These calculated values have been blurred a little, so none is exact

c-Si, nearest-neighbor pair of an iron atom at an interstitial site and a gold atom occupying a silicon site; approximate HSE06; fixed-charge binding energy for Au_Si(0) + Fe_i(+1) → Au_Si–Fe_i(+1): 0.94 eV
Hf0.5Zr0.5O2 in hafnia's polar orthorhombic form, with Hf and Zr in alternate (001) planes, Sc_Hf substitutional defect next to a vacancy left by a missing O atom; approximate HSE06; energy gain upon Sc_Hf(0) + v_O(+2) → Sc_Hf–v_O(+2): 0.38 eV
h-BN (P63/mmc), Mg-on-B substitution in the first coordination shell of Si on the B sublattice; approximate HSE06; binding energy (positive if they attract) (between neutral defects): 3.57 eV
zinc-blende InP (F-43m), O on P's site next to S on P's site; approximate HSE06 (remark: the host may rearrange around O_P–S_P(0)); binding energy, neutral complex from neutral partners: 0.08 eV
monoclinic HfO2, C-on-O substitution immediately neighbouring N at a site normally held by O; approximate HSE06 (remark: a level of C_O–N_O may be missing); binding energy (Fermi level at the conduction band's bottom): -0.58 eV
beta-Ga2O3 (C2/m), Ti_Ga-O_i complex; approximate HSE06; reaction energy gain for Ti_Ga(+1) + O_i(-2) → Ti_Ga–O_i(-1): 1.69 eV
α-quartz SiO2, substitutional Mg on the Si sublattice paired with S replacing an O atom; approximate HSE06; Fermi-level-dependent binding energy at the conduction band's bottom: 0.64 eV
monoclinic ZrO2, Mg-on-Zr substitution next to one F atom in place of a host O atom; approximate HSE06; binding energy, neutral complex from neutral partners: 3.31 eV
4H-SiC, nearest-neighbor pair of an O atom at an interstitial site and Si at a C site; approximate HSE06; binding energy associated with Si_C(0) + O_i(-2) → Si_C–O_i(-2): 0.1 eV
bixbyite Y2O3, Zr_Y-O_i complex; approximate HSE06; complex binding energy, Zr_Y(+1) + O_i(-2) → Zr_Y–O_i(-1): 0.33 eV
wurtzite GaN, nearest-neighbour pair of the Zn_Ga substitutional defect and B substituting for Ga; approximate HSE06; energy lowering upon pairing, B_Ga(0) + Zn_Ga(-1) → B_Ga–Zn_Ga(-1): 0.14 eV